A fitted model's guesses for possibly hypothetical materials (not calculations)

When a β-(Al0.125Ga0.875)2O3/β-Al1.25In0.25Ga0.5O3 heterostructure, (010) orientation, at the in-plane lattice constant of β-Al0.5Ga1.5O3 is calculated with an ML model of a dielectric-dependent hybrid with spin–orbit coupling (remark: this method failed a lab check), the CBO (second layer relative to the first layer) is 0.48 eV.